# Output of a DFT surrogate for materials that may not exist

crystal  symmetry  case  theory  remark  result
BaCdMo2O6  Ibam  -  ML-r2SCAN+U  without LO-TO splitting  highest optical phonon frequency at Γ 722 cm^-1
dilithium telluride  Cmcm  -  ML-r²SCAN  -  conduction-band effective mass 0.42 m_e
CdInPS  R3m  (11-20) surface, from the bulk band edges  ML-HSE06  -  E_vac − E_VBM 5.90 eV
Co3Si4O10F2  P-3m1  -  ML-r2SCAN+U+rVV10  -  conduction-band effective mass 19.8 m_e
La2LiAlO6  P21/c  at a temperature of 300 K  ML-r2SCAN+U  -  κ_L (isotopically pure) 3.3 W m-1 K-1
YMg3Zn12CuSe17  P21  selenium on the copper site  ML-HSE06  further charges may be stable  (0/+1) CTL above the VBM 0.70 eV
Ca2NiCu3  P63/mmc  -  ML-r²SCAN  -  predicted E_gap 0.00 eV
Na2SnHgSe3S4  P1  -  ML-HSE06  -  predicted E_gap 2.17 eV
amorphous Ga–As–Se (12 at.% Ga, 30 at.% As and 58 at.% Se)  -  -  ML-HSE06  a learned potential made the glass  predicted band gap excluding tail states 2.10 eV
NbNi6Al5(001) slab  Immm  -  ML-r²SCAN  -  surface energy σ 2.00 J m⁻²
KErU2O8  C2/c  -  ML-r²SCAN  -  bulk modulus B_0 115 GPa
AuGa2  Fm-3m  Ga and Au on each other's sites, charge: 0  ML-r²SCAN  -  energy cost of swapping two nearby atoms 1.00 eV
CuZn2AlSe4  I-42m  -  ML-r²SCAN  -  hole effective mass m_p* 1.00 m_e
copper(111)/barium fluoride (110)  -  -  ML-r2SCAN+rVV10 with HSE06 band edges  -  n-type Schottky barrier height 4.08 eV
In0.4375Al0.5625As/InP on In0.5Ga0.5As(001)  -  -  ML-HSE06 + spin-orbit coupling  this method failed a lab check  valence band lineup (In0.4375Al0.5625As measured from InP) 0.15 eV
P4Se3S3  Pmc21  -  ML-HSE06+D3  -  E_f -0.02 eV per atom